compound, method, remark, predicted band gap energy by the Tauc method [eV]
"Ta2O5-TiO2-Bi2O3 glass (34.7 mol% TiO2 and 14 mol% Bi2O3, balance Ta2O5)", ML-r2SCAN with HSE06's shift, a learned potential made the glass; this method failed a lab check, 4.22
Y0.71Hf0.29OxNy glass (N/(N+O) = 0.49), ML-r2SCAN with HSE06's shift, a learned potential made the glass; this method failed a lab check, 3.15
Ge0.71B0.29OxNy glass (N/(N+O) = 0.39), ML-r2SCAN with HSE06's shift, a learned potential made the glass; this method failed a lab check, 3.76
"SiO2-ZrO2-Nb2O5 glass (39.5 mol% ZrO2 and 16.3 mol% Nb2O5, balance SiO2)", ML-r2SCAN with HSE06's shift, a learned potential made the glass; this method failed a lab check, 4.60
La42As39Te19 glass, ML-r2SCAN with HSE06's shift, a learned potential made the glass; this method failed a lab check, 1.78
amorphous Al47P33Ge20 oxide, ML-r2SCAN with HSE06's shift, a learned potential made the glass; this method failed a lab check, 5.57
Te54Ge43As3 glass, ML-r2SCAN with HSE06's shift, a learned potential made the glass; this method failed a lab check, 0.37
amorphous Nb78Ti22 oxide, ML-r2SCAN with HSE06's shift, a learned potential made the glass; this method failed a lab check, 4.12